Wherever a method is named below, the value is a machine-learned estimate of what it would give, not a calculation or measurement. Some random noise has been added.

According to ML-predicted HSE06, the defect binding energy (pair and separate parts all uncharged, positive means bound) for the first-neighbour pair formed by interstitial Ag and interstitial Ni in Cu2O equals 2.1 eV.
Property: pair stabilization energy (energy saved by combining two neutral defects into a neutral complex); system: one Li atom in an interstitial position captured by a vacant O site in Al2O3 (R-3c); ML-predicted HSE06 value: 1.9 eV.
For Li occupying one Ga site as a nearest neighbour of Ag substituting for Ga in zinc-blende GaP, ML-predicted HSE06 gives the pair dissociation energy (energy needed to split the neutral pair into isolated neutral defects) as about 0.40 eV.
Question: For a pair of adjacent defects in monolayer MoTe2 comprising Si at a site normally held by Mo and an extra Zn atom on the monolayer, what is the defect-pair binding energy (all species neutral, positive for attraction) in ML-predicted HSE06? Answer: 2.77 eV.
At the ML-predicted HSE06 level, the defect-pair binding energy (all species neutral, positive for attraction) for one Ba atom in place of a host Sc atom paired with C occupying one O site at nearest-neighbour distance in bixbyite Sc2O3 is 1.3 eV.
If you need the neutral-state binding energy for the N monovacancy in the first coordination shell of the Cu_i defect in bulk hexagonal BN, ML-predicted HSE06 gives 3.9 eV.
For reference, the ML-predicted HSE06 neutral-pair binding energy (positive when the pair is more stable than its separate neutral parts) for an adsorbed Cl atom adjacent to the Al adatom in monolayer WSe2 is 3.4 eV.
Note on the nearest-neighbour pair of an added Zn atom on top of the layer and Hf occupying one W site in monolayer WS2: complex binding energy (sum of the two neutral formation energies minus that of the neutral pair) with ML-predicted HSE06 is about 2.23 eV.
For an interstitial Zn atom and substitutional Ge on the Hf site in adjacent positions in the hafnon, HfSiO4 lattice, the binding energy (drop in energy from two distant neutral defects to one neutral pair) at the ML-predicted HSE06 level of theory is about 2.7 eV.
ML-predicted HSE06 | a single Au interstitial immediately neighbouring an extra Fe atom between lattice sites in HfSiO4 (I41/amd) | pairing energy (isolated neutral defects minus neutral pair, positive if bound) | about 2.6 eV
